A fitted model's guesses for real and hypothetical materials (not calculations)

We ran ML-HSE06 on Sn2AlWO6 [R-3] and found that its optical permittivity ε_opt is 6.1.

We ran ML-HSE06 on CaHgSi2As4 [I-4] and found that its optical permittivity ε_opt is 11.

When Al2SnS [I-42d] is calculated with ML-HSE06, the optical permittivity ε_opt is 10.

We ran ML-r2SCAN on TlLaTe2 [Fm-3m] and found that its r2SCAN high-frequency relative permittivity is 9.

We ran ML-HSE06 on Lu2Tm2GaAl3O12 [P-1] and found that its optical permittivity ε_opt is 3.7.

We ran ML-r2SCAN on ScB3O6 [P63/m] and found that its optical permittivity ε_opt is 2.7.

We ran ML-HSE06 on KLiNb2O4 [P-1] and found that its optical permittivity ε_opt is 6.8.

We ran ML-HSE06 on tantalum dioxyfluoride (TaO2F) [R32] and found that its optical permittivity ε_opt is 3.7.